Task: estimate the ML-r²SCAN result for amorphous Al40Si40Hf20 oxynitride with 17% N (remark: a learned potential made the glass).
Answer: ε(0) 9.0

Task: estimate the ML-r²SCAN result for amorphous zirconium silicon oxynitride (Zr0.5Si0.5O1.333N0.444) (remark: a learned potential made the glass).
Answer: ε(0) 13.9